Approximate values from a learned model for materials that may not exist (not simulated directly).

ML-r2SCAN run on rhombohedral Tl2BaO2 [#166] finished: shear modulus = 13.2 GPa
ML-r2SCAN+rVV10 run on a-Si0.46B0.38Ca0.16O1.65 (remark: a learned potential made the glass) finished: modulus of elasticity = 52.2 GPa
ML-r2SCAN run on orthorhombic NbFeCo [#74], (121)-oriented surface finished: workfunction = 4.26 eV
ML-r2SCAN run on monoclinic Cd3WSe2O9 [#14] finished: high-frequency dielectric constant = 3.93
ML-r2SCAN run on amorphous SiO2/HfO2 with an oxide layer of 75% Sc and 25% Gd (remark: a learned potential made the glass; this method failed a lab check; the HfO2 is largely crystalline) finished: ΔVT = -0.209 V
ML-r2SCAN run on interface between Fe3Pt and ZnO(000-1) finished: interfacial energy = 1.88 J/m2
ML-r2SCAN with HSE06 band edges run on interface between VPt3 and InGaAs2(001) (remark: this method failed a lab check) finished: n-type Schottky barrier height = 0.03 eV
ML-r2SCAN run on VRh5Ir6 [Immm], neutral Rh vacancy, Rh-rich finished: formation energy E_f = 2.10 eV
ML-HSE06 run on trigonal ScCuTe2 [#149] finished: high-frequency dielectric constant = 12.6
ML-r2SCAN run on tetragonal Ga2OF4 [#86], (111)-oriented surface finished: ionization energy = 8.80 eV
ML-r2SCAN+rVV10 run on Ni2InGe [P21/m], (001) surface finished: surface formation energy = 1.41 J/m2
ML-r2SCAN run on Cu3Au-type MgPt3, neutral magnesium vacancy, magnesium-rich environment finished: formation energy E_f = 3.37 eV
ML-HSE06 run on monoclinic Tl3LaY2Te6 [#12], lead on the thallium site (remark: further charges may be stable) finished: donor level (+1/0) above Ev = 0.94 eV
ML-r2SCAN run on Ti3AsN3 [P63/mcm] finished: bulk modulus B = 184 GPa
ML-r2SCAN run on interface between Cd and ZnS(001) finished: interfacial energy = 0.34 J/m2
ML-r2SCAN with HSE06 band edges run on Y2(TeO4)3 [P21/c], interstitial H, in the growth that favours it most (remark: further charges may be stable) finished: defect formation energy at mid-gap = -0.03 eV
ML-r2SCAN run on trigonal La2Ga5Fe3Si2Ni10 [#164] finished: direction-averaged coefficient of linear thermal expansion (CLTE) at 300 K = 12.1 10⁻⁶/K
ML-r2SCAN+rVV10 with HSE06 band edges run on trigonal CaMg2Bi2(10-11)/rhombohedral MoS2(0001) heterojunction finished: Ev(CaMg2Bi2) - Ev(MoS2) = 1.60 eV
ML-r2SCAN run on rhombohedral Sc4Zn5Ag2Pt [#148] finished: E_f = -0.47 eV/atom
ML-r2SCAN run on tetragonal PbMg2Se4 [#122], (100)-oriented surface finished: Ead of F using r²SCAN = -0.20 eV
ML-DD-RSH-CAM run on rhombohedral Mg15NiO16 [#166], potassium on the oxygen site (remark: further charges may be stable) finished: donor level (+1/0) above Ev = 4.72 eV
ML-r2SCAN run on a-SiYMgOxNy (Si:Y:Mg = 54:43:3, O:N = 70:30) (remark: a learned potential made the glass) finished: estimated band gap Eg including band-tail states = 3.57 eV
ML-r2SCAN run on trigonal BeMnO2 [#156] finished: effective mass (holes) = 3.4 mₑ
ML-r2SCAN with HSE06's shift run on amorphous Al63Ca25Si12 oxide (remark: a learned potential made the glass; this method failed a lab check) finished: estimated optical band gap (Tauc) = 5.74 eV
ML-r2SCAN run on orthorhombic CaAuF6 [#38] finished: me* = 5.4 mₑ
ML-r2SCAN+rVV10 run on rhombohedral LiPb(11-20) on a rhombohedral RbHoSe2(10-14) substrate (remark: this method failed a lab check) finished: ideal work of separation = 0.50 J/m2
ML-r2SCAN run on triclinic Cu2MgZrO4 [#2] finished: estimated VBM–CBM gap = 2.16 eV
ML-r2SCAN run on cubic Ca31ZnO32 [#221], temperature: 300 finished: direction-averaged phonon thermal conductivity of the isotopically pure crystal at 300 K from the Boltzmann transport equation with r2SCAN = 10.8 W/m-K
ML-HSE06 run on trigonal CaZn2N2 [#164], aluminum on the zinc site (remark: further charges may be stable) finished: donor level (+1/0) above Ev = 1.92 eV
ML-r2SCAN with HSE06 band edges run on triclinic ReTcTe4 [#2], technetium self-interstitial, optimal growth conditions for forming the defect (remark: further charges may be stable) finished: defect formation energy at mid-gap = 2.59 eV
ML-r2SCAN run on interface between Mo2C and diamond(111) finished: interfacial energy = 3.84 J/m2
ML-r2SCAN with HSE06 band edges run on interface between YS and InAlAs2(001) (remark: this method failed a lab check) finished: n-type Schottky barrier height = 0.66 eV